Rough figures, taken from calculations and perturbed at random

Task: estimate the approximate HSE06 result for one Mg atom in place of a host Hf atom paired with one La atom in place of a host Hf atom at nearest-neighbour distance in m-HfO2 (remark: the host may rearrange around La_Hf–Mg_Hf(-1)).
Answer: reaction energy gain for La_Hf(-1) + Mg_Hf(0) → La_Hf–Mg_Hf(-1) 1.11 eV